Estimated by a model fitted to DFT

bixbyite In2O3, La_In-Mg_In pair by estimated HSE06 => stabilization energy of the pair in La_In(0) + Mg_In(-1) → La_In–Mg_In(-1) 0.09 eV
3C-SiC, O_C substitutional defect adjacent to substitutional Se on the C site by ML-predicted HSE06 => pair binding energy for a Fermi level at mid-gap -0.84 eV
m-HfO2, single O interstitial adjacent to a single Y atom replacing Hf by estimated HSE06 (remark: shallow levels aren't counted) => ε(+1/0) − E_V 1.2 eV
wurtzite GaN, As_Ga-Mn_Ga complex by ML-predicted HSE06 => E_B (neutral) 1.65 eV
cubic diamond (C), As occupying one C site as a nearest neighbour of an interstitial Be atom by ML-HSE06 => binding energy evaluated at the conduction band's bottom 1.04 eV
c-Si, nearest-neighbor pair of interstitial potassium and an Au_Si substitution by surrogate HSE06 => energy lowering upon pairing, Au_Si(-1) + K_i(+1) → Au_Si–K_i(0) 0.71 eV
monoclinic ZrO2, Nb_Zr-Ta_Zr complex by surrogate HSE06 => binding energy, neutral complex from neutral partners 0.39 eV
2H-WSe2, nearest-neighbour configuration of the As_Se substitutional defect and a single Se atom replacing W by ML-HSE06 => complex binding energy, As_Se(0) + Se_W(0) + h⁺ → As_Se–Se_W(+1) 0.33 eV
CuAu-type InGaAs2, nearest-neighbor pair of a chlorine interstitial and lanthanum on the indium site, an ordered alloy by estimated HSE06 => binding energy (positive if they attract) (between neutral defects) 0.34 eV
α-Al2O3 (space group R-3c), complex of substitutional Li on the Al site and Si occupying one Al site at nearest-neighbour separation by ML-HSE06 (remark: shallow levels aren't counted) => location of ε(+1/0) above the valence band edge 0.88 eV
monoclinic Ga2O3, complex of a S atom occupying an O site and a Fe atom at an interstitial site by ML-HSE06 (remark: shallow levels aren't counted) => +6/+4 ionization level above the VBM 0.71 eV
bixbyite Y2O3, interstitial F and In on the Y sublattice on neighbouring sites by surrogate HSE06 => charge-conserving binding energy for In_Y(-1) + F_i(-1) → In_Y–F_i(-2) -0.04 eV
Hf0.5Zr0.5O2 in hafnia's polar orthorhombic form, with Hf and Zr in alternate (001) planes, Fe_i with charge +3 by ML-predicted r2SCAN => activation energy for migration 2.52 eV
alpha-quartz SiO2 (space group P3221), one Ga atom in place of a host O atom with substitutional Se on the O site as its nearest neighbour by ML-HSE06 => binding energy (attraction positive) for Ga_O(+3) + Se_O(0) → Ga_O–Se_O(+3) 1.54 eV
cubic BN, substitutional Br on the N site as a nearest neighbour of the N monovacancy by ML-predicted HSE06 (remark: shallow levels aren't counted) => transition level above valence band (+2/+1) 2.55 eV
zinc-blende InP, Ga_In-P_In pair by ML-HSE06 (remark: shallow levels aren't counted) => position of the +1/0 level above the VBM 1.04 eV
3C-GaP, substitutional niobium on the gallium sublattice next to tellurium in place of one phosphorus atom by ML-estimated HSE06 => pair binding energy for a Fermi level at mid-gap 0.42 eV
bulk 2H-MoS2, Fe on Mo's site next to Si on Mo's site by surrogate HSE06 => energy gain upon Fe_Mo(0) + Si_Mo(-2) → Fe_Mo–Si_Mo(-2) -0.12 eV
wurtzite AlN, nearest-neighbour pair of As occupying one N site and an interstitial H atom by ML-predicted HSE06 (remark: shallow levels aren't counted) => ε(+3/+2) referenced to the valence band edge 0.26 eV
ZB GaAs, Te-on-As substitution with an extra Cu atom between lattice sites as its nearest neighbour by ML-predicted HSE06 (remark: shallow levels aren't counted) => transition level above valence band (+2/0) 0.95 eV
InGaZnO4 (space group P2/m), Sn_Ga-Zr_Zn pair, an ordered alloy by ML-predicted HSE06 => binding energy (positive if they attract) (Fermi level at mid-gap) -0.57 eV
β-Si3N4, Sb on Si's site next to Si on N's site by estimated HSE06 => binding energy associated with Sb_Si(+1) + Si_N(-1) → Sb_Si–Si_N(0) 2.77 eV
MgO (space group Fm-3m), substitutional Fe on the Mg sublattice beside C replacing a Mg atom by ML-predicted HSE06 (remark: shallow levels aren't counted) => +2/0 charge-state transition energy above the VBM 3.99 eV
zinc-blende BAs, As on B's site next to Br on As's site by ML-HSE06 => pair binding energy (As_B(0) + Br_As(+1) → As_B–Br_As(+1)) 1.04 eV